{"formula": "Na2ZrSe3", "sg": "C2/m", "case": "(40-1) surface, from the bulk band edges", "xc": "ML-HSE06 hybrid DFT", "ionization energy [eV]": 5.50}
{"formula": "AlVWO6", "sg": "P42nm", "case": "(110) surface, from the bulk band edges", "xc": "ML-HSE06 hybrid DFT", "ionization energy [eV]": 7.33}
{"formula": "(010) Se5Tm2Zr surface", "sg": "#62", "case": "from the bulk band edges", "xc": "ML-HSE06 hybrid DFT", "remark": "4f levels left out", "ionization energy [eV]": 5.94}
{"formula": "Y3LuMg2O8", "sg": "P1", "case": "(001) surface, from the bulk band edges", "xc": "ML-HSE06 hybrid DFT", "ionization energy [eV]": 5.90}
{"formula": "(100) CdKS3Sb surface", "sg": "#15", "case": "from the bulk band edges", "xc": "ML-r²SCAN+rVV10", "ionization energy [eV]": 5.07}
{"formula": "SnSeS", "sg": "P21/c", "case": "(100) surface, from the bulk band edges", "xc": "ML-HSE06 hybrid DFT", "ionization energy [eV]": 6.65}
{"formula": "(11-20) BaO8SnV2 surface", "sg": "#164", "case": "from the bulk band edges", "xc": "ML-r2SCAN meta-GGA", "ionization energy [eV]": 8.17}
{"formula": "(001) BaFe4LuO7 surface", "sg": "#4", "case": "from the bulk band edges", "xc": "ML-r2SCAN meta-GGA", "ionization energy [eV]": 4.26}